Predictions of a model fitted to DFT:

[ML-r2SCAN] Ba2Al2Ga8Fe16Co (I41md): shear modulus μ = 42.9 GPa
[ML-r2SCAN] Sm3V2AsO12 (C2/c): shear modulus μ = 53 GPa
[ML-r2SCAN] CeO (cerium monoxide) (Fm-3m): shear modulus μ = 73 GPa
[ML-r2SCAN+rVV10] DyAl2 (dysprosium dialuminide) (P4/nmm): shear modulus μ = 56 GPa